# Output of a DFT surrogate for possibly hypothetical materials

Q: What does ML-r²SCAN+rVV10 give for Cs2InAlSe4 (space group C2)?
A: The hole mass is 1.84 m_e.